The numbers that follow are not calculations or measurements: all are machine-learned estimates of what the specified method would give. Some random noise has been added.

As for the Ir (111)/baddeleyite-type ZrO2 (111) stack with 3.0 atoms of Si per square nanometre between the layers (remark: not checked against measurements), the interfacial work of separation with surrogate r2SCAN meta-GGA comes out at about 0.55 J/m2.
Using surrogate r2SCAN meta-GGA, we find that the work of separation for W (110)/TiN (001) with 8.4e14 atoms/cm² of Zr between film and substrate (remark: not checked against measurements) is 2.1 J/m2.
We consider TiAl (101) deposited over a sheet density of 1.4e15 H atoms per cm² on LiCl (110) (remark: this method failed a lab check: a work of adhesion's change between two substrates), for which the surrogate r²SCAN+rVV10 interfacial work of separation is 0.6 J/m2.
This section concerns Pb (111) in contact with NaCl (001) across an interface containing 6.5 Mg atoms per square nanometre (remark: not checked against measurements), whose relaxed work of separation (impurity left on the energetically preferred surface) in surrogate r2SCAN meta-GGA is 0.15 J/m2.
For Al-terminated Ti2AlC (0001) covered first with P at a dose of 7.2e14 cm^-2 and then with Ag (001) (remark: not checked against measurements), the interfacial work of separation (both surfaces relaxed, impurity retained by the one that binds it more strongly) expected from surrogate r2SCAN meta-GGA is 1.0 J/m2.
Surrogate r²SCAN+rVV10 | the interface between TiAl (101) and NiGe (111) containing 1.1e15 C atoms per square centimetre (remark: this method has passed no lab check, and failed one on pairs that react) | relaxed work of separation (impurity left on the energetically preferred surface) | 1.5 J/m2
